{"compound": "BaY2O4 (barium yttrium oxide)", "space_group": "Fd-3m", "system": "300 K", "method": "ML-r2SCAN", "polycrystalline lattice thermal conductivity (100 nm grain size) [W/m-K]": 5}
{"compound": "Mg2MnGeS5", "space_group": "Cc", "system": "300 K", "method": "ML-r2SCAN", "polycrystalline lattice thermal conductivity (100 nm grain size) [W/m-K]": 2.5}
{"compound": "RuS2 (ruthenium disulfide)", "space_group": "Pa-3", "system": "300 K", "method": "ML-r2SCAN", "polycrystalline lattice thermal conductivity (100 nm grain size) [W/m-K]": 16}
{"compound": "Mg2SbH", "space_group": "P4/nmm", "system": "300 K", "method": "ML-r2SCAN+rVV10", "polycrystalline lattice thermal conductivity (100 nm grain size) [W/m-K]": 2.4}
{"compound": "Sr2Al2O5", "space_group": "P43212", "system": "300 K", "method": "ML-r2SCAN", "polycrystalline lattice thermal conductivity (100 nm grain size) [W/m-K]": 2.4}
{"compound": "Cr2MoGeO6", "space_group": "P1", "system": "300 K", "method": "ML-r2SCAN+U", "polycrystalline lattice thermal conductivity (100 nm grain size) [W/m-K]": 7}
{"compound": "Ba2Al2O5", "space_group": "Fmmm", "system": "at 300 K", "method": "ML-r2SCAN", "polycrystalline lattice thermal conductivity (100 nm grain size) [W/m-K]": 2.3}
{"compound": "Ca4CdSe5", "space_group": "R3m", "system": "at 300 K", "method": "ML-r2SCAN+rVV10", "polycrystalline lattice thermal conductivity (100 nm grain size) [W/m-K]": 2.8}
{"compound": "Sr3(NbO4)2", "space_group": "R-3m", "system": "at 300 K", "method": "ML-r2SCAN", "polycrystalline lattice thermal conductivity (100 nm grain size) [W/m-K]": 1.3}
{"compound": "SrCaNiO3", "space_group": "P21", "system": "300 K", "method": "ML-r2SCAN", "polycrystalline lattice thermal conductivity (100 nm grain size) [W/m-K]": 2.8}
{"compound": "C6H6CdN4", "space_group": "P-1", "system": "300 K", "method": "ML-r2SCAN", "polycrystalline lattice thermal conductivity (100 nm grain size) [W/m-K]": 1.1}
{"compound": "Ag2MgSiSe4", "space_group": "I-42m", "system": "300 K", "method": "ML-r2SCAN+rVV10", "polycrystalline lattice thermal conductivity (100 nm grain size) [W/m-K]": 0.6}
{"compound": "Sr3Ca2Y10O20", "space_group": "C2/m", "system": "at 300 K", "method": "ML-r2SCAN", "polycrystalline lattice thermal conductivity (100 nm grain size) [W/m-K]": 3.1}
{"compound": "TlMgAlF6", "space_group": "P31m", "system": "300 K", "method": "ML-r2SCAN", "polycrystalline lattice thermal conductivity (100 nm grain size) [W/m-K]": 1.6}
{"compound": "GaBi2O4F", "space_group": "P4/mmm", "system": "300 K", "method": "ML-r2SCAN", "polycrystalline lattice thermal conductivity (100 nm grain size) [W/m-K]": 3.2}
{"compound": "Ca12Be17O29", "space_group": "F-43m", "system": "at 300 K", "method": "ML-r2SCAN", "polycrystalline lattice thermal conductivity (100 nm grain size) [W/m-K]": 3.7}
{"compound": "Sr2InGaS5", "space_group": "Cmc21", "system": "300 K", "method": "ML-r2SCAN+rVV10", "polycrystalline lattice thermal conductivity (100 nm grain size) [W/m-K]": 1.1}
{"compound": "KAsO3 (potassium metaarsenate)", "space_group": "R-3", "system": "300 K", "method": "ML-r2SCAN", "polycrystalline lattice thermal conductivity (100 nm grain size) [W/m-K]": 5}
{"compound": "ScOCl", "space_group": "Pmmn", "system": "at 300 K", "method": "ML-r2SCAN+rVV10", "polycrystalline lattice thermal conductivity (100 nm grain size) [W/m-K]": 6}
{"compound": "Ni4TiSiO8", "space_group": "F-43m", "system": "300 K", "method": "ML-r2SCAN+U", "polycrystalline lattice thermal conductivity (100 nm grain size) [W/m-K]": 11}
{"compound": "Ca3Se2S", "space_group": "P-3m1", "system": "300 K", "method": "ML-r2SCAN+rVV10", "polycrystalline lattice thermal conductivity (100 nm grain size) [W/m-K]": 7}
{"compound": "La2Sn2O7 (lanthanum stannate)", "space_group": "P21", "system": "300 K", "method": "ML-r2SCAN", "polycrystalline lattice thermal conductivity (100 nm grain size) [W/m-K]": 1.7}
{"compound": "LaIn2Se4", "space_group": "P4/nnc", "system": "at 300 K", "method": "ML-r2SCAN+rVV10", "polycrystalline lattice thermal conductivity (100 nm grain size) [W/m-K]": 1.0}
{"compound": "CsK2AsSe4", "space_group": "P63mc", "system": "300 K", "method": "ML-r2SCAN+rVV10", "polycrystalline lattice thermal conductivity (100 nm grain size) [W/m-K]": 0.35}